Estimates, from a fitted model

For each compound: ML-estimated mean atomic volume [Å³ per atom]; ML-estimated bulk modulus [GPa]; ML-estimated Debye temperature θ_D [K]; ML-estimated heat conductivity [W/(m K)]; ML-estimated melting point [kelvin]
Tl5PdC4SO3F3: 20.1 23.4 151 0.81 727
AgPd4O2N3H4 (C2/c, No. 15): 11.31 70 259 3.51 841
Na15Bi4: 30.4 17.8 195 1.15 901
TlBiF6: 13.50 57 225 0.83 755
Nd3In7GaSb11: 28.7 55 209 7.8 1002
Li7Pt3I18Cl: 31.6 16.5 129 0.75 640
K2CdC4Al4: 14.82 91 513 8.3 1559
KBe4As3O9: 13.12 46.8 415 3.48 1154
AgCd3Sb2Cl3: 26.8 35.3 165 0.73 748
NaTmP2O9: 13.14 65 413 1.97 1158
Sn3In3.95Al0.05: 28.0 42.1 159 18.1 413
Tb2PrCrPtO8: 12.30 176 400 2.08 2147
PrBrS: 27.7 45.2 217 1.00 1444
NdCuIn5O10: 12.69 165 403 3.50 1832
BaS2N2O2: 18.04 28.4 228 1.68 735
CoGe2: 14.39 143 397 33.5 1150
NbV2SnH5O3: 9.45 84 417 3.21 1040
In2Cd2Se5: 27.6 40.4 175 1.51 1149
Pna21 KSr2Nb3O10: 14.19 102 433 1.44 1724
LiTi2V3O12: 12.49 83 501 2.78 1328
O5H4NS: 9.53 21.6 323 1.08 427
CaNi4Se4Br2O12: 14.69 55 333 2.17 1212
TbAsPb4O8: 17.21 52 220 0.99 1245
DyS2: 19.79 90 312 2.52 1881
Na2SrCrO5: 14.49 48.4 356 1.81 1151
SnH16Se3C7: 11.89 8.5 208 1.97 345
P-1 CaMn2As4O14: 12.79 71 415 2.89 1232
Ir2Se9Cl6: 25.9 17.8 155 1.38 602
Cu11.9Au0.1Sb4S13: 19.00 45.0 199 0.64 923
Nd6O4BrN3: 17.83 101 314 2.45 1966
PbO2Br4N4: 23.8 12.3 128 0.87 405
BaSn(AsS4)2: 26.0 23.0 209 1.04 978